According to ML-r2SCAN, SnCu2Hf2SiN2 in P-4m2 has an interband ε2 (2 eV) of 16.6. According to ML-r2SCAN, Ir3YSi7 in R-3c has an interband ε2 (2 eV) of 14.6. At the ML-r2SCAN level, Ga2Ge7 in P-3m1 shows an interband ε2 (2 eV) of 15.3. At the ML-r2SCAN level, Al5PtZr in P4/mmm shows an interband ε2 (2 eV) of 17.7. At the ML-r2SCAN level, ZrRhPdZn in C2/m shows an interband ε2 (2 eV) of 19.9. According to ML-r2SCAN, BiNiZn14 in P-6m2 has an interband ε2 (2 eV) of 35.3. According to ML-r2SCAN, AuZn5Ga2 in I4/mmm has an interband ε2 (2 eV) of 19.5. According to ML-r2SCAN, NiTiZr4 in P4/mcc has an interband ε2 (2 eV) of 21.6.